{"compound": "orthorhombic Y₃Ge₄(001) contact to trigonal CaMg₂Bi₂(101̄1)", "method": "ML-r2SCAN+rVV10 with HSE06 band edges", "remark": "this method failed a lab check", "hole barrier [eV]": -0.10}
{"compound": "CsTlCdCl6", "space_group": "P312", "method": "ML-r2SCAN+rVV10", "predicted least direct gap [eV]": 2.96}
{"compound": "triclinic Mn₄Li₁₅Cs₂Cl₃₀", "space_group": "P1, No. 1", "method": "ML-r2SCAN+U+rVV10 and HSE06", "highest polar longitudinal frequency [cm-1]": 430}
{"compound": "orthorhombic Au₃Ir₃Cu₁₀TiBa₃", "space_group": "Cmmm, No. 65", "method": "ML-r2SCAN", "elastic constant (C44) [GPa]": 33.2}
{"compound": "tetragonal Zr₂Pd₅CuY", "space_group": "P4/mmm, No. 123", "method": "ML-r2SCAN", "absorption of a small sphere in water (400 to 700 nm) [μm²/μm³]": 12.2}
{"compound": "monoclinic Ni₇La₈O₁₉", "space_group": "C2/c, No. 15", "method": "ML-r2SCAN", "Poisson ratio": 0.312}
{"compound": "Zn3Al7", "space_group": "C2/m", "method": "ML-r2SCAN", "cohesive energy with spin-orbit coupling [eV/atom]": 2.95}
{"compound": "orthorhombic SnRa₂Se₃F₂", "space_group": "Pnma, No. 62", "method": "ML-r2SCAN+rVV10", "highest phonon frequency [cm-1]": 342}